Estimates, from a fitted model

For each compound: ML-estimated formation enthalpy per atom [eV/atom]; ML-estimated fusion temperature [K]
Al7Pd3 | -0.62 1300
LiSrN | -0.60 1300
LiInBr4 | -1.28 610
HfAl1.61Zn1.39 | -0.46 1600
CClO | -0.53 280
Rb2NaTlCl6 | -1.71 750
aluminium monosulfide (AlS) | -1.22 1400
CaTaC2 | -0.44 2600
Cs2LiNdCl6 | -2.49 1000
Gd2ZnGe2F16 | -3.31 920
Si2Fe6O7 | -1.84 1600
KTcSe4 | -0.62 860
Mo3Au (Pm-3n) | 0.08 1900
Sm4ScPd | -0.36 1100
C3Ag8 | 0.58 1000
Nb2Ba2O7 | -3.18 1700
BrCsF2 | -1.86 500
VSi | -0.52 2000
GaHo1.7Li0.3 | -0.54 1300
Sr2NiP2 | -1.02 1500
PtP | -0.57 1400
Ag2Mn | 0.02 1200
Lu2MgPb2Se8 | -1.12 1300
Ba2Pb2EuCu3O8 (P4/mmm) | -1.87 1400